Surrogate-model predictions for materials that may not exist.

crystal; theory; intergranular segregation free energy [eV]
F impurity in Ag at T = 650 K; ML-r2SCAN; -0.61
Se impurity in Cu at T = 500 K; ML-r2SCAN; -0.83
In impurity in Ta at T = 550 K; ML-r2SCAN; -0.36
Si impurity in Ni at T = 700 K; ML-r2SCAN; -0.39
Sn in hcp Co at 800 K; ML-r2SCAN; -0.55
S impurity in Al at T = 800 K; ML-r2SCAN; -1.03
S impurity in Ta at T = 600 K; ML-r2SCAN; -2.33
Mg impurity in Ru at T = 600 K; ML-r2SCAN; -0.58
Re in W at 850 K; ML-r2SCAN; -0.53
In in Ni at 450 K; ML-r2SCAN; -0.74
In impurity in Ni at T = 600 K; ML-r2SCAN; -0.74
Hf impurity in Al at T = 800 K; ML-r2SCAN; -0.32
Ca impurity in Pd at T = 550 K; ML-r2SCAN; -0.58
Fe in Au at 650 K; ML-r2SCAN; -0.10
Al impurity in Rh at T = 850 K; ML-r2SCAN; -0.17
Li impurity in Al at T = 400 K; ML-r2SCAN; -0.24